ML estimates for known or invented materials (not first-principles results):

Pt₃Ga in contact with gallium nitride (0001̄)
functional: ML-r2SCAN meta-GGA
interface energy: 0.84 J/m²

lithium gallium telluride (LiGaTe₂) [P4₁2₁2]
functional: ML-r2SCAN meta-GGA
electronic permittivity by r2SCAN: 6.47

MnPd5Si4 [P4/mmm]
functional: ML-r2SCAN meta-GGA
bulk modulus: 163 GPa

Zn₂Cd₄TeSe₃S₂ [I4̄2m], (310) slab, from the bulk band edges
functional: ML-HSE06 hybrid DFT
ionization energy: 6.09 eV

cesium tellurium chloride (100) (Fm3̄m)/tin selenide (010) (Cmcm) interface
functional: ML-r2SCAN+rVV10 with HSE06 band edges
valence offset (film less substrate): -1.83 eV

LiBaBi [F4̄3m]
functional: ML-HSE06 hybrid DFT
electronic permittivity: 9.1

AgGePS [Fmm2]
functional: an ML model of an optimally tuned hybrid with spin-orbit coupling
predicted band gap: 1.21 eV

DyS5 [P-3m1], (01-13) surface
functional: ML-r2SCAN+rVV10
surface energy: 0.24 J/m2

R-3c Fe2O3(10-11) on P63/m Ba4Ta2O9(0001), fit 2
functional: ML-r2SCAN+rVV10
remark: this method failed a lab check
work of separation: 0.83 J/m²

disodium tellurite (Na₂TeO₃) [Cmce]
functional: ML-HSE06 hybrid DFT
electronic permittivity: 2.93

NaGaP₂S₆ [I4mm]
functional: ML-HSE06 with spin-orbit coupling where it matters
mean electron mass: 0.63 m_e

Fe3AlSi2P [Pmma], Fe migration by the vacancy mechanism, charge: 2, path: the easiest
functional: ML-r2SCAN+rVV10 on a learned potential's paths
migration barrier: 2.42 eV